# Learned estimates of DFT results for materials that may not exist (not simulated directly)

We ran ML-r²SCAN on the (100) LaY2ScNi4 surface (Pmm2, #25) and found that its surface formation energy is 1.13 J/m^2.
When the (1-11) BiIn24B7N32 surface (P1, #1) is calculated with ML-r²SCAN, the surface formation energy is 1.09 J/m^2.